Estimates for ideal, clean interfaces

ML-r2SCAN+rVV10 gives AlInP2(112) [P-4m2] [zincblende (110)] on a ZrGeTe4(010) [Cmc21] substrate a work of separation of 0.37 J/m^2.
ML-r2SCAN+rVV10 predicts that V2GaC(0001) [P63/mmc] on a Ta2Si(112) [I4/mcm] substrate has a work of separation of 5 J/m^2.
ML-r2SCAN+rVV10 predicts that Bi(01-12) [R-3m] on a Sr2PdO3(101) [Immm] substrate (remark: this method failed a lab check: work of separation) has a work of separation of 0.56 J/m^2.
ML-r2SCAN+rVV10 predicts that HoAuSn(110) [F-43m] on a CuGaSe2(110) [I-42d] substrate has a work of separation of 1.31 J/m^2.
ML-r2SCAN+rVV10 predicts that TbMg(100) [Pm-3m] on a NbTe2(20-1) [C2/m] substrate has a work of separation of 2.2 J/m^2.
ML-r2SCAN+rVV10 gives NaCl(110) [Fm-3m] on a ThO2(110) [Fm-3m] substrate a work of separation of 0.89 J/m^2.
ML-r2SCAN+rVV10 predicts that F-43m CdTe(110) on F-43m BN(110) has a work of separation of 0.26 J/m^2.
ML-r2SCAN+rVV10 predicts that TiGa3(001) [I4/mmm] on a HfO2(100) [P42/nmc] substrate (remark: this method failed a lab check: work of separation) has a work of separation of 1.62 J/m^2.
ML-r2SCAN+rVV10 predicts that V3Ge(111) [Pm-3n] on a Ba5Ta4O15(0001) [P-3m1] substrate (remark: this method failed a lab check: work of separation) has a work of separation of 1.42 J/m^2.
ML-r2SCAN+rVV10 predicts that CoSi(111) [P213] on a Ta2N(0001) [P-31m] substrate has a work of separation of 5.34 J/m^2.
ML-r2SCAN+rVV10 predicts that Nb3Se4(10-10) [P63/m] on a Hf3Si2(110) [P4/mbm] substrate has a work of separation of 2.45 J/m^2.
ML-r2SCAN+rVV10 gives MoP(10-10) [P-6m2] on a ZrOS(100) [P213] substrate (remark: this method failed a lab check: work of separation) a work of separation of 1.26 J/m^2.
ML-r2SCAN+rVV10 predicts that Au(110) [Fm-3m] on a CoPt(001) [P4/mmm] substrate has a work of separation of 3.24 J/m^2.
ML-r2SCAN+rVV10 predicts that Na2PtO2(001) [Immm] on a CaCd2Sb2(0001) [P-3m1] substrate has a work of separation of 0.61 J/m^2.
ML-r2SCAN+rVV10 gives Na2HgO2(001) [I4/mmm] on a K2SnCl6(100) [Fm-3m] substrate a work of separation of 0.2 J/m^2.
ML-r2SCAN+rVV10 gives CuAu3(100) [Pm-3m] on a CoAl2O4(100) [Fd-3m] substrate (remark: this method failed a lab check: work of separation) a work of separation of 1.85 J/m^2.
ML-r2SCAN+rVV10 predicts that TaSi2(0001) [P6422] on a FeNi3(100) [Pm-3m] substrate has a work of separation of 5.48 J/m^2.
ML-r2SCAN+rVV10 gives NiSi2(110) [Fm-3m] on a Nb3Te4(10-10) [P63/m] substrate a work of separation of 1.59 J/m^2.
ML-r2SCAN+rVV10 predicts that I4/mmm In(101) on Pnma CoB(210) has a work of separation of 2.03 J/m^2.
ML-r2SCAN+rVV10 predicts that TiIr3(100) [Pm-3m] on an AuI(001) [P42/ncm] substrate (remark: this method failed a lab check: work of separation) has a work of separation of 1.34 J/m^2.
ML-r2SCAN+rVV10 predicts that PtIn2(111) [Fm-3m] on a PdCu3(111) [Pm-3m] substrate has a work of separation of 2.24 J/m^2.
ML-r2SCAN+rVV10 predicts that Nb(100) [Im-3m] on a ZnAs(100) [Pbca] substrate (remark: this method failed a lab check: work of separation) has a work of separation of 3.33 J/m^2.
ML-r2SCAN+rVV10 predicts that Ta3AlC2(0001) [P63/mmc] on a TiB2(0001) [P6/mmm] substrate has a work of separation of 8.04 J/m^2.
ML-r2SCAN+rVV10 gives Ag(100) [Fm-3m] on a NbP(001) [I41md] substrate a work of separation of 2.74 J/m^2.
ML-r2SCAN+rVV10 predicts that Mo(110) [Im-3m] on a TaB2(0001) [P6/mmm] substrate has a work of separation of 5.62 J/m^2.
ML-r2SCAN+rVV10 gives P63/mmc MgMoN2(0001) on P63/m Si3N4(10-10) a work of separation of 3.38 J/m^2.
ML-r2SCAN+rVV10 gives Au(100) [Fm-3m] on a ZrPtGe(101) [Pnma] substrate a work of separation of 2.61 J/m^2.
ML-r2SCAN+rVV10 gives TmTl(110) [Pm-3m] on a NaN3(01-12) [R-3m] substrate (remark: this method failed a lab check: work of separation) a work of separation of 1.15 J/m^2.
ML-r2SCAN+rVV10 predicts that TbAs(100) [Fm-3m] on a SrTl(110) [Pm-3m] substrate has a work of separation of 1.17 J/m^2.
ML-r2SCAN+rVV10 predicts that Al3Sc(111) on LiGaO2(010) (remark: this method failed a lab check: a work of adhesion's change between two substrates) has a work of separation of 1.78 J/m^2.
ML-r2SCAN+rVV10 predicts that CdF2(111) [Fm-3m] on a SnSe2(0001) [P-3m1] substrate has a work of separation of 0.37 J/m^2.
ML-r2SCAN+rVV10 predicts that NbC(100) [Fm-3m] on a Nb4O5(100) [P42/nmc] substrate has a work of separation of 3.55 J/m^2.